Estimated by a model fitted to DFT

{"compound": "HfZrO4", "space_group": "Pc", "system": "Be-on-Zr substitution next to the Ba-on-Hf substitution, an ordered alloy", "method": "ML-predicted HSE06", "remark": "shallow levels aren't counted", "(-2/-4) level measured from the valence band maximum [eV]": 2.37}